Within ML-r²SCAN, Ag<sub>2</sub>In<sub>2</sub>TiSe<sub>6</sub> (P-31m, No. 162) is found to have a predicted dE_g/d ln V of 2.04 eV.